Surrogate-model predictions for possibly hypothetical materials (not simulated directly).

Calculations on Fd-3m TiW(110) [bcc (110)] on Pmc21 AlGaN2(010) [wurtzite (10-10)] with ML-r²SCAN+rVV10 with HSE06 band edges (remark: this method failed a lab check) yield a ΦBn of 1.65 eV.